Machine-learning estimates:

Compound & Space group & Case & Method & Remark & Result \\
\hline
zirconium(IV) sulfide & P-3m1 & aluminum replacing zirconium (AlZr) & an ML model of the study of a defect (r2SCAN+rVV10, against HSE06's band edges) & further charges may be stable & defect's formation energy in mid-gap, under the growth that favours it 1.0 eV \\
Sr2Zr3O8 & C2/m & zirconium vacancy defect (VZr), in the growth that favours it most & ML-r2SCAN with HSE06 band edges & further charges may be stable & formation energy with Fermi level in mid gap 3.2 eV \\
GaAl3As4 & P-43m & Al on Ga's site, in the growth that favours it most & ML-r2SCAN+rVV10 with HSE06 band edges & further charges may be stable & formation energy with Fermi level in mid gap -0.1 eV \\
BiMgKSe3 & P2_12_12_1 & aluminum replacing magnesium (AlMg), in the growth that favours it most & ML-r2SCAN with HSE06 band edges & further charges may be stable & formation energy with Fermi level in mid gap 0.0 eV \\
Cu2ScAlCr8S16 & P-4m2 & fluorine replacing sulfur (FS), in the growth that favours it most & ML-r2SCAN with HSE06 band edges & further charges may be stable & formation energy with Fermi level in mid gap 1.2 eV \\
RbPuSnS3 & P2_1/m & zirconium interstitial (Zr_i) & an ML model of the study of a defect (r2SCAN+rVV10, against HSE06's band edges) & further charges may be stable & defect's formation energy in mid-gap, under the growth that favours it 3.2 eV \\
Ce2Si2S7 & P-1 & aluminum interstitial (Al_i) & an ML model of the study of a defect (r2SCAN, against HSE06's band edges) & further charges may be stable & defect's formation energy in mid-gap, under the growth that favours it 2.3 eV \\
Ca3Ge4 & P63/m & N on Ge's site, in the growth that favours it most & ML-r2SCAN with HSE06 band edges & further charges may be stable & formation energy with Fermi level in mid gap 1.9 eV \\
CsSrVSe4 & P21/m & Cl on Se's site, in the growth that favours it most & ML-r2SCAN+rVV10 with HSE06 band edges & further charges may be stable & formation energy with Fermi level in mid gap 0.7 eV \\
GeN2 & Pa-3 & palladium replacing germanium (PdGe) & an ML model of the study of a defect (r2SCAN, against HSE06's band edges) & further charges may be stable & defect's formation energy in mid-gap, under the growth that favours it 1.3 eV \\
GeNb2O6 & C2/c & N on O's site & an ML model of the study of a defect (r2SCAN, against HSE06's band edges) & further charges may be stable & defect's formation energy in mid-gap, under the growth that favours it 1.9 eV \\
SnS & Pnma & interstitial H, in the growth that favours it most & ML-r2SCAN+rVV10 with HSE06 band edges & further charges may be stable & formation energy with Fermi level in mid gap 1.5 eV \\